Estimated by a model fitted to DFT

[ML-predicted DFT-HSE06] o-hafnium dioxide [Pca2₁, no. 29], complex formed by a sodium interstitial defect and a vanadium interstitial defect: binding energy (isolated defects minus complex) for (Naᵢ-vanadiumᵢ)•••• from Naᵢ• + vanadiumᵢ••• = -0.29 eV